Surrogate-model predictions

With ML-estimated r²SCAN+rVV10, we obtain for the Sr(10-10) [P63/mmc]/CuI(10-10) [P63mc] interface (remark: this method failed a lab check: work of separation) a work of interfacial separation of 1.08 J m-2.
With ML-estimated r²SCAN+rVV10, we obtain for the TaO2(101) [P42/mnm]/PtSi(100) [Pnma] interface a work of interfacial separation of 2.08 J m-2.
Calculations on the Ni3Se2(01-12) [R32]/Sr2NI(10-14) [R-3m] interface with ML-estimated r²SCAN+rVV10 (remark: this method failed a lab check: work of separation) yield a work of interfacial separation of 0.42 J m-2.
With ML-estimated r²SCAN+rVV10, we obtain for the Mg(10-11) [P63/mmc]/La2O2Se(01-11) [P-3m1] interface (remark: this method failed a lab check: work of separation) a work of interfacial separation of 0.7 J m-2.